{"compound": "ScHfInDy", "space_group": "P4mm", "method": "ML-r2SCAN", "real part of the dielectric function at 633 nm": -2.4}
{"compound": "ScWGeRu", "space_group": "F-43m", "method": "ML-r2SCAN", "real part of the dielectric function at 633 nm": 13.5}
{"compound": "Mn4AlRh3Au2", "space_group": "Pm", "method": "ML-r2SCAN", "real part of the dielectric function at 633 nm": 1.9}
{"compound": "BaHf3Zn", "space_group": "P21/m", "method": "ML-r2SCAN", "real part of the dielectric function at 633 nm": -0.8}
{"compound": "HfNiSn", "space_group": "P-62m", "method": "ML-r2SCAN", "real part of the dielectric function at 633 nm": 9.0}
{"compound": "Fe₈Si₃GePd₈", "space_group": "P6₃mc, #186", "method": "ML-r2SCAN", "real part of the dielectric function at 633 nm": -3.4}
{"compound": "La₄Pd₂O", "space_group": "I4/mmm, #139", "method": "ML-r2SCAN+rVV10", "real part of the dielectric function at 633 nm": -1.0}
{"compound": "Ru₂Ni₂Si", "space_group": "Immm, #71", "method": "ML-r2SCAN", "real part of the dielectric function at 633 nm": -9.9}
{"compound": "Sc₂Zn₃Ga₁₂Ag₃Sn₄", "space_group": "P222₁, #17", "method": "ML-r2SCAN", "real part of the dielectric function at 633 nm": -24.1}
{"compound": "LaPd₂Bi₂", "space_group": "P4/nmm, #129", "method": "ML-r2SCAN", "real part of the dielectric function at 633 nm": 0.2}
{"compound": "Ca₃Tc₃Zn₂", "space_group": "P6̄2m, #189", "method": "ML-r2SCAN", "real part of the dielectric function at 633 nm": -2.0}
{"compound": "FeRhAgCu", "space_group": "F-43m", "method": "ML-r2SCAN", "real part of the dielectric function at 633 nm": -4.1}
{"compound": "La₂Ni₃Ge", "space_group": "P6₃/mmc, #194", "method": "ML-r2SCAN", "real part of the dielectric function at 633 nm": 0.5}
{"compound": "Zr2PGe2", "space_group": "P4/mbm", "method": "ML-r2SCAN", "real part of the dielectric function at 633 nm": 4.1}
{"compound": "V₆PtGa", "space_group": "Pm3̄, #200", "method": "ML-r2SCAN", "real part of the dielectric function at 633 nm": -6.9}
{"compound": "HgZn₂Al₃", "space_group": "P6₃/mmc, #194", "method": "ML-r2SCAN", "real part of the dielectric function at 633 nm": -40.2}
{"compound": "LaHf₇Ti₈Pd₈Ru₈", "space_group": "P4mm, #99", "method": "ML-r2SCAN", "real part of the dielectric function at 633 nm": 5.4}
{"compound": "Cu5V2O8", "space_group": "P-4", "method": "ML-r2SCAN+U", "real part of the dielectric function at 633 nm": 6.6}
{"compound": "OYCu₁₀", "space_group": "Pmmm, #47", "method": "ML-r2SCAN", "real part of the dielectric function at 633 nm": -6.8}
{"compound": "TiMnRuIr", "space_group": "F-43m", "method": "ML-r2SCAN", "real part of the dielectric function at 633 nm": 15.4}
{"compound": "La₆As₂Au₃S", "space_group": "C2/m, #12", "method": "ML-r2SCAN+rVV10", "real part of the dielectric function at 633 nm": 1.8}
{"compound": "Cr8Sn3SbTe4", "space_group": "R-3m", "method": "ML-r2SCAN+rVV10", "real part of the dielectric function at 633 nm": 5.4}
{"compound": "Y₅MgAlZn₃", "space_group": "I4/m, #87", "method": "ML-r2SCAN", "real part of the dielectric function at 633 nm": 1.2}
{"compound": "Sr2Mg2Al", "space_group": "C2/c", "method": "ML-r2SCAN", "real part of the dielectric function at 633 nm": -9.8}